Estimated by a model fitted to DFT

1. GaN, beryllium–chlorine complex (Be_i–Cl_i): ML-HSE06 binding energy (positive if they attract) (Fermi level at the valence band's top) -0.51 eV
2. baddeleyite-type HfO2, barium–oxygen complex (Ba_Hf–O_i): ML-HSE06 binding energy (positive if they attract) (between neutral defects) 1.6 eV
3. corundum (Al2O3), barium–germanium complex (Ba_Al–Ge_Al): estimated HSE06 binding energy (positive if they attract) (between neutral defects) 5.22 eV
4. MgO, indium–fluorine complex (In_Mg–F_i): ML-HSE06 binding energy (positive if they attract) (between neutral defects) 5.46 eV